Crystal	Space group	Theory	Remark	Result
Pm-3m Sc3InN(110) on Fd-3m YPd2(110)	-	ML-r2SCAN+rVV10	this method failed a lab check	work of separation 3.00 J/m²
LaB6/AlN(10-10) interface	-	ML-r2SCAN with HSE06 band edges	this method failed a lab check	Ec − EF at the interface 2.41 eV
a-Te0.58Ga0.23Se0.19	-	ML-r2SCAN+rVV10	a learned potential made the glass	Young's modulus E 22.6 GPa
Ca5Ta3Rh8(01-12) surface	R-3m, no. 166	ML-r2SCAN	-	r2SCAN-calculated oxygen adsorption energy ΔE_O -2.33 eV
ScAl2Si	I4/mmm	ML-r2SCAN	-	predicted electronic band gap 0.00 eV
Cs2LiAs	I41, no. 80	ML-r2SCAN+rVV10	without LO-TO splitting	highest phonon wavenumber at q = 0 (without LO–TO splitting) 415 cm^-1
a-Hf0.6Al0.36Ta0.04Ox	-	ML-r2SCAN	a learned potential made the glass	static k value 15.7
Be6BN4(01-11) surface	P-3m1, no. 164	ML-r2SCAN	-	surface energy 1.12 J/m²